Surrogate-model predictions

With ML-estimated r2SCAN+rVV10, we obtain for Pt2Si(101) on a Be(10-11) substrate a work of separation W_sep of 3.34 J/m².
With ML-estimated r2SCAN+rVV10, we obtain for PdCoO2(01-12) on an AcH2(110) substrate a work of separation W_sep of 2.26 J/m².
Calculations on CoSi2(110) on a Mo3B2(100) substrate with ML-estimated r2SCAN+rVV10 yield a work of separation W_sep of 4.24 J/m².
Calculations on PaN(111) on a Nb3Ge(111) substrate with ML-estimated r2SCAN+rVV10 yield a work of separation W_sep of 3.56 J/m².
Calculations on P-4m2 InGaP2(112) [zincblende (110)] on R3c BiFeO3(11-20) with ML-estimated r2SCAN+rVV10 yield a work of separation W_sep of 1.64 J/m².
Calculations on Nb2C(100) on an Ag3AsS4(010) substrate with ML-estimated r2SCAN+rVV10 (remark: this method failed a lab check: work of separation) yield a work of separation W_sep of 3.01 J/m².
With ML-estimated r2SCAN+rVV10, we obtain for Fm-3m Rb2O(111) on P-3m1 CaO2H2(0001) a work of separation W_sep of 0.3 J/m².
Calculations on TiAl3(112) on a Rh2O3(010) substrate with ML-estimated r2SCAN+rVV10 (remark: this method failed a lab check: work of separation) yield a work of separation W_sep of 3.89 J/m².
With ML-estimated r2SCAN+rVV10, we obtain for Pt2Te3(0001) on a FeNi3(100) substrate a work of separation W_sep of 1.92 J/m².
Calculations on Co2Si(100) on a ferroelectric orthorhombic HfO2(100) substrate with ML-estimated r2SCAN+rVV10 (remark: this method failed a lab check: work of separation) yield a work of separation W_sep of 2.05 J/m².
Calculations on Re(0001) on a Te(10-10) substrate with ML-estimated r2SCAN+rVV10 (remark: this method failed a lab check: work of separation) yield a work of separation W_sep of 2.55 J/m².
With ML-estimated r2SCAN+rVV10, we obtain for Fm-3m Ni(100) on Fd-3m Si(110) (remark: this method failed a lab check: work of separation) a work of separation W_sep of 4.35 J/m².
Calculations on Ti2O(01-11) on a SrBiO3(011) substrate with ML-estimated r2SCAN+rVV10 (remark: this method failed a lab check: work of separation) yield a work of separation W_sep of 4.09 J/m².
With ML-estimated r2SCAN+rVV10, we obtain for Ag(110) on a BaAg5(0001) substrate a work of separation W_sep of 1.89 J/m².
Calculations on Zr2Si(101) on a Hf(10-10) substrate with ML-estimated r2SCAN+rVV10 yield a work of separation W_sep of 3.47 J/m².
Calculations on P6/mmm LaGa2(10-11) on Pm-3m TmIn3(111) with ML-estimated r2SCAN+rVV10 yield a work of separation W_sep of 1.71 J/m².
With ML-estimated r2SCAN+rVV10, we obtain for Bi(01-12) on a Pd5B2(201) substrate a work of separation W_sep of 1.93 J/m².
With ML-estimated r2SCAN+rVV10, we obtain for P3121 IrGe4(10-11) on I41md NbP(101) a work of separation W_sep of 2.66 J/m².
With ML-estimated r2SCAN+rVV10, we obtain for Ce(111) on a Li2SiO3(100) substrate (remark: this method failed a lab check: a work of adhesion's change between two substrates) a work of separation W_sep of 0.96 J/m².
Calculations on R-3 ZnGeO3(0001) on Pnma Ca2Si(100) with ML-estimated r2SCAN+rVV10 yield a work of separation W_sep of 2.41 J/m².
With ML-estimated r2SCAN+rVV10, we obtain for P6/mmm TaB2(10-11) on Fm-3m Al(110) a work of separation W_sep of 2.14 J/m².
With ML-estimated r2SCAN+rVV10, we obtain for P6222 NbSi2(0001) on Fd-3m SrPd2(111) a work of separation W_sep of 2.41 J/m².
Calculations on ZrMo2(100) on a PtIn2(111) substrate with ML-estimated r2SCAN+rVV10 yield a work of separation W_sep of 3.11 J/m².
With ML-estimated r2SCAN+rVV10, we obtain for VTc(110) on a Nb3Te(111) substrate a work of separation W_sep of 3.97 J/m².